# Surrogate-model predictions for materials that may not exist

Task: estimate the ML-HSE06 + SOC result for an In<sub>0.625</sub>Al<sub>0.375</sub>As<sub>0.75</sub>P<sub>0.25</sub>/In<sub>0.125</sub>Al<sub>0.875</sub>P<sub>0.625</sub>Sb<sub>0.375</sub> heterostructure on InP(001) (remark: this method failed a lab check).
Answer: conduction band offset E<sub>c</sub>(second layer) − E<sub>c</sub>(first layer) 0.17 eV